## Sr<sub>3</sub>Ga<sub>3</sub>SbSi<sub>2</sub>O<sub>14</sub> [#150], interstitial Li atom (Li<sub>i</sub>)
an ML model of the study of a defect (r2SCAN, against HSE06's band edges, with one trapped carrier's self-interaction removed) results
remark: further charges may be stable
defect formation energy at mid-gap under the most favorable growth conditions: 0.38 eV

## AgBiO<sub>2</sub> [#194], missing O atom (V<sub>O</sub>), growth conditions most conducive to defect formation
ML-r2SCAN with HSE06 band edges results
remark: further charges may be stable
midgap formation energy: 1.30 eV

## InAsS<sub>3</sub> [#62], missing In atom (V<sub>In</sub>), growth conditions most conducive to defect formation
ML-r2SCAN+rVV10 with HSE06 band edges results
remark: further charges may be stable
midgap formation energy: 1.44 eV

## Rb<sub>4</sub>YAc<sub>3</sub>O<sub>8</sub> [#166], Rb on the Ac site (Rb<sub>Ac</sub>), growth conditions most conducive to defect formation
ML-r2SCAN with HSE06 band edges results
remark: further charges may be stable
midgap formation energy: -0.27 eV

## Ca<sub>4</sub>Hf<sub>3</sub>Zr<sub>2</sub>Sn<sub>2</sub>O<sub>17</sub> [#8], Al dopant on a Sn site (Al<sub>Sn</sub>), growth conditions most conducive to defect formation
ML-r2SCAN with HSE06 band edges results
remark: further charges may be stable
midgap formation energy: 0.93 eV

## Sc<sub>3</sub>GaS<sub>6</sub> [#146], Sc on the Ga site (Sc<sub>Ga</sub>), growth conditions most conducive to defect formation
ML-r2SCAN with HSE06 band edges results
remark: further charges may be stable
midgap formation energy: -0.10 eV

## HgSiSe<sub>3</sub> [#20], As dopant on a Se site (As<sub>Se</sub>), growth conditions most conducive to defect formation
ML-r2SCAN with HSE06 band edges results
remark: further charges may be stable
midgap formation energy: 0.84 eV

## CaAg2SiS4 [I222], interstitial H, in the growth that favours it most
ML-r2SCAN+rVV10 with HSE06 band edges results
remark: further charges may be stable
midgap formation energy: 1.09 eV

## Ge3SiO8 [P3221], interstitial H
an ML model of the study of a defect (r2SCAN, against HSE06's band edges) results
remark: further charges may be stable
defect formation energy at mid-gap under the most favorable growth conditions: 0.36 eV

## LiZnGaAs<sub>2</sub> [#43], interstitial H atom (H<sub>i</sub>)
an ML model of the study of a defect (r2SCAN+rVV10, against HSE06's band edges) results
remark: further charges may be stable
defect formation energy at mid-gap under the most favorable growth conditions: 1.82 eV

## SiTeS [#12], interstitial B atom (B<sub>i</sub>)
an ML model of the study of a defect (r2SCAN, against HSE06's band edges) results
remark: further charges may be stable
defect formation energy at mid-gap under the most favorable growth conditions: 2.65 eV

## Sc<sub>2</sub>S<sub>3</sub> [#70], N dopant on a S site (N<sub>S</sub>), growth conditions most conducive to defect formation
ML-r2SCAN with HSE06 band edges results
remark: further charges may be stable
midgap formation energy: 1.64 eV

## Hf<sub>3</sub>UO<sub>9</sub> [#14], Sc dopant on a Hf site (Sc<sub>Hf</sub>)
an ML model of the study of a defect (r2SCAN, against HSE06's band edges, with one trapped carrier's self-interaction removed) results
remark: further charges may be stable
defect formation energy at mid-gap under the most favorable growth conditions: 0.92 eV

## Ag2SnTe2S [Cmc21], Sb on Te's site, in the growth that favours it most
ML-r2SCAN+rVV10 with HSE06 band edges results
remark: further charges may be stable
midgap formation energy: 0.94 eV

## HgCd<sub>2</sub>Se<sub>3</sub> [#9], missing Se atom (V<sub>Se</sub>), growth conditions most conducive to defect formation
ML-r2SCAN+rVV10 with HSE06 band edges results
remark: further charges may be stable
midgap formation energy: 1.23 eV

## Ga<sub>4</sub>SnAs<sub>2</sub>Te [#121], Mn dopant on a Ga site (Mn<sub>Ga</sub>), growth conditions most conducive to defect formation
ML-r2SCAN with HSE06 band edges results
remark: further charges may be stable
midgap formation energy: 0.83 eV